Estimates for ideal, clean interfaces

With ML-estimated r²SCAN+rVV10, we obtain for a BiVO<sub>4</sub>(010) (Pbcn)/Ga<sub>2</sub>O<sub>3</sub>(01-12) (R-3c) stack an interface separation energy of 1.7 J/m^2. Calculations on a FeAl<sub>3</sub>Si<sub>2</sub>(001) (Pbcn)/NbRh<sub>3</sub>(100) (Pm-3m) stack with ML-estimated r²SCAN+rVV10 yield an interface separation energy of 5.2 J/m^2.